Within ML-r²SCAN, BaBi7O (space group P-3m1) is found to have a plasma frequency of 1.64 eV.

Within ML-r²SCAN, ordered Mg$_3$In$_{1.5}$Ga$_{1.5}$Pt$_5$ (space group P$\bar{6}$2m, #189) is found to have a plasma frequency of 4.59 eV.

Ag2GeSbSe4 (space group Pmn21) was studied in ML-r²SCAN+rVV10, where its plasma frequency equals 2.45 eV.

Within ML-r²SCAN, from the Fermi surface, MgZr$_5$Ru$_6$ (space group Immm, #71) is found to have a mean plasma frequency of 4.68 eV.